The following values are all machine-learning estimates of the named functional's results, rather than calculations or measurements. Some random noise has been added.

For Cr(110) bonded to YSi(111) (CrB structure) with C at a coverage of 0.56 ML in between (remark: this method has passed no lab check, and failed one on pairs that react), the film-substrate work of separation (including relaxation, with the impurity remaining on the surface where it is more stable) expected from estimated r2SCAN+rVV10 is about 2.8 J/m².
For the CuPd(110)-on-rutile-type RuO2(100) interface carrying N at 6.2 atoms per nm² (remark: not checked against measurements), we find the estimated r2SCAN work of separation (relaxed separated slabs minus the joined interface, per unit area, with the impurity on its preferred side) to be 1.22 J/m2.
In the case of corundum-type Al2O3(0001) covered first with H at a coverage of 0.80 ML and then with Rh(001) (remark: not checked against measurements), the work of adhesion (energy per area to part the interface into relaxed surfaces, leaving the impurity where the energy is lower) from estimated r2SCAN is 0.9 J/m2.
We report the estimated r2SCAN+rVV10 relaxed work of separation for the Ni(001)/TiO2-ended cubic perovskite-type SrTiO3(001) interface after the addition of 13.2 atoms/nm² of N (remark: this method failed a lab check: a work of adhesion's change between two substrates) as 0.55 J/m².
For VSi-ended A15-type V3Si(001) covered first with Mn at 6.9 atoms per nm² and then with Al3Sc(111) (remark: not checked against measurements), the relaxed adhesion energy (work per area to split the interface, minimized over which surface keeps the impurity) at the estimated r2SCAN level of theory is 3.3 J/m².
